Estimated by a model fitted to DFT

θ-Al2O3, Te at a site normally held by O and an empty O lattice site side by side | estimated HSE06 (remark: shallow levels aren't counted) | +4/+3 charge-state transition energy above the VBM: 0.54 eV
α-quartz SiO2 (P3221), complex of interstitial Cu and an extra, interstitial H atom | surrogate HSE06 (remark: shallow levels aren't counted) | +2/0 charge-state transition energy above the VBM: 3.42 eV
tetragonal rutile SnO2, Nb at a site normally held by Sn and substitutional S on the O site side by side | surrogate HSE06 (remark: shallow levels aren't counted) | +7/+5 ionization level above the VBM: 0.47 eV
zircon, ZrSiO4, W on Zr's site next to interstitial Cu | surrogate HSE06 (remark: shallow levels aren't counted) | ε(-1/-2) above the valence band maximum: 5.67 eV
baddeleyite (ZrO2), manganese atom at an interstitial site beside copper in place of one zirconium atom | ML-estimated HSE06 (remark: shallow levels aren't counted) | thermodynamic charge transition level (+2/+1) from the valence band: 1.77 eV
InGaZnO4 (P2/m), Be_In-In_O pair, an ordered alloy | estimated HSE06 (remark: shallow levels aren't counted) | E(+2/0) − E_VBM: 2.35 eV
wurtzite AlN, complex of nickel on the aluminum site and a K_i interstitial | surrogate HSE06 (remark: shallow levels aren't counted) | E(0/-1) − E_VBM: 4.27 eV
zincite (ZnO), complex of substitutional La on the Zn site and F on the O sublattice at nearest-neighbour separation | ML-predicted HSE06 (remark: shallow levels aren't counted) | ε(+2/0) referenced to the valence band edge: 2.5 eV
bixbyite In2O3 (Ia-3), La at a site normally held by In and Ge occupying one In site side by side | surrogate HSE06 (remark: shallow levels aren't counted) | (+2/+1) level measured from the valence band maximum: 0.26 eV
alpha-quartz GeO2, nearest-neighbour configuration of a single C atom replacing O and a single Mo atom replacing Ge | ML-predicted HSE06 (remark: shallow levels aren't counted) | ε(0/-1) referenced to the valence band edge: 4.67 eV
ferroelectric orthorhombic HfO2, 1NN complex of one Sc atom in place of a host Hf atom with a single B atom replacing Hf | ML-predicted HSE06 (remark: shallow levels aren't counted) | 0/-2 thermodynamic level (from VBM): 1.42 eV
bulk hexagonal BN, substitutional P on the B site paired with substitutional In on the B site at nearest-neighbour distance | ML-HSE06 (remark: shallow levels aren't counted) | thermodynamic +1/0 level above the valence band: 2.9 eV